{"formula": "P₀.₆₄Al₀.₃₂Zr₀.₀₄Ox glass", "xc": "ML-r²SCAN+rVV10", "remark": "a learned potential made the glass", "E [GPa]": 63}
{"formula": "Ag₃AsSe₄(010) slab", "sg": "Pmn2₁", "xc": "ML-r²SCAN+rVV10", "E_vac − E_VBM [eV]": 5.39}